Approximate values: calculated results with some random noise added.

With approximate r2SCAN meta-GGA, the (2+/+) defect level above the top of the valence band for F replacing O next to Li replacing Ga in beta-Ga2O3 (C2/m, No. 12) is -0.38 eV.
The (+/0) defect level below the bottom of the conduction band for Mg replacing In next to Ti replacing In in bixbyite In2O3 (Ia-3, No. 206), according to approximate HSE06 hybrid DFT, is 2.30 eV.
Property: conduction band offset E_c(In0.9375Al0.0625P) − E_c(In0.5625Al0.4375As0.8125P0.1875); system: the In0.5625Al0.4375As0.8125P0.1875/InAlP (In fraction 0.9375) heterojunction, pseudomorphic on InP(110); approximate HSE06 + spin-orbit coupling value: -0.2 eV.
For Sb_Ge or Sb_Si at the Ge/Si(110) interface (1.59×10¹⁴ atoms/cm²), the energy change on moving the impurity from bulk germanium to the interface expected from approximate r2SCAN meta-GGA is about 0.0 eV.
We report the approximate r2SCAN meta-GGA 3D migration barrier for Br_i diffusion in diamond-cubic Si (1+ charge state) (remark: The program warned of excitonic_instability at the lowest form or on the highest hop, so an electronic state may not be the lowest; At the highest saddle the closed shell isn't the lowest electronic state; If the spin changes on the way, to 2 unpaired electrons, the barrier in r2SCAN in the smaller cell could be as low as 1.60 eV) as about 1.71 eV.
System: the crystalline Ta/amorphous HfO2 interface, with 4.5 O/nm² at the interface (remark: a learned potential made the glass); functional: approximate r2SCAN meta-GGA; work of separation with slabs frozen at the interface geometry: about 3.10 J/m².
The conduction band offset E_c(K3OI) − E_c(CaCN2) for Pm-3m K3OI(110) on R-3m CaCN2(01-12), according to approximate r2SCAN+rVV10 with HSE06 band edges, is about -0.1 eV.
Here the change in electron Schottky barrier height for Al for Si in plane 2 (site 2, with 1 Ti, 2 Ge and 2 Si as neighbours) at a contact of amorphous Ti0.50(Si,Ge)0.50 on Si0.5Ge0.5, sample 2 is given by approximate HSE06 (VASP, unrelaxed) as about 0.42 eV.
